Estimated by a model fitted to DFT

| Compound | Space group | Case | Functional | Remark | Result |
|---|---|---|---|---|---|
| HfO2 | Pca21 | interstitial C next to interstitial Fe | ML-estimated DFT-HSE06 | shallow levels aren't counted | (4+/2+) transition level above the valence band 2.92 eV |
| ordered Hf₀.₅Zr₀.₅O₂ | #7 | Re_Hf-K_Hf pair, alloy with ordered site occupancy | ML-estimated DFT-HSE06 | shallow levels aren't counted | (2-/3-) triple acceptor level above the valence band 4.19 eV |
| cubic BAs | F-43m | As on B's site next to interstitial K | ML-DFT-HSE06 | - | pairing energy (neutral defects, positive means attraction) 0.44 eV |
| Si | - | Naᵢ-Bi_Si pair | ML-estimated DFT-HSE06 | shallow levels aren't counted | (2+/+) double donor level above the valence band 0.78 eV |
| monoclinic ZrO₂ | - | Crᵢ-Coᵢ pair | ML-estimated DFT-HSE06 | shallow levels aren't counted | (-/2-) double acceptor level above the valence band 5.05 eV |
| ZnO | - | interstitial Mo diffusion, q=+2 | estimated DFT-r2SCAN | - | migration barrier 1.08 eV |
| anatase TiO2 | I41/amd | Mg on Ti's site next to interstitial Mn | ML-DFT-HSE06 | - | pairing energy (neutral defects, positive means attraction) 4.65 eV |
| zinc-blende ZnS | - | interstitial Pd diffusion, q=0 | ML-DFT-r2SCAN | - | migration barrier 0.57 eV |
| 4H-SiC | P63mc | S on C's site next to Sn on C's site | ML-DFT-HSE06 | - | pairing energy (EF = Ev + Eg/2, positive means attraction) -0.03 eV |
| corundum Al₂O₃ | - | interstitial Zn diffusion, q=0 | ML-predicted DFT-r2SCAN | - | migration barrier 1.47 eV |
| 2H-MoS₂ | - | Si_Mo-Ge_Mo pair | ML-DFT-HSE06 | - | pairing energy (Ge_Mo²⁻ + Si_Mo⁻ -> (Ge_Mo-Si_Mo)³⁻, positive means attraction) -0.41 eV |
| diamond-cubic C | - | vacancy-mediated Se diffusion on the C sublattice, q=-2 | ML-predicted DFT-r2SCAN | - | migration barrier 8.53 eV |